Machine-learning estimates, not calculations

wurtzite AlN (P63mc), Ge on Al's site next to Nb on Al's site | estimated hybrid DFT (HSE06) (remark: shallow levels aren't counted) | (1−/2−) double acceptor level above the valence band: 5.46 eV
bromellite (BeO), S-O pair (S_O–Oᵢ) | ML-hybrid DFT (HSE06) (remark: shallow levels aren't counted) | (0/2−) transition level above the valence band: 5.56 eV
alpha-quartz SiO₂, K-Si pair (Kᵢ–Siᵢ) | ML-estimated hybrid DFT (HSE06) (remark: shallow levels aren't counted) | (1+/0) donor level above the valence band: 5.03 eV
2H-MoS₂, F-Re pair (F_S–Re_Mo) | ML-predicted hybrid DFT (HSE06) (remark: shallow levels aren't counted) | (1+/0) donor level above the valence band: 0.53 eV
monoclinic HfO₂, Br-Lu pair (Br_O–Lu_Hf) | ML-estimated hybrid DFT (HSE06) (remark: shallow levels aren't counted) | (1−/2−) double acceptor level above the valence band: 5.4 eV
Ga1 N1, Fe-Y pair (Fe_Ga–Y_Ga) | surrogate hybrid DFT (HSE06) (remark: shallow levels aren't counted) | (1+/0) donor level above the valence band: 0.06 eV
beta-Ga₂O₃, C-Ni pair (Cᵢ–Niᵢ) | surrogate hybrid DFT (HSE06) (remark: shallow levels aren't counted) | (2+/1+) double donor level above the valence band: 2.83 eV
Ga1 In1 O4 Zn1 (P2/m), Ag-Si pair (Ag_Ga–Si_In), modeled as an ordered alloy | surrogate hybrid DFT (HSE06) (remark: shallow levels aren't counted) | (0/1−) acceptor level above the valence band: 1.35 eV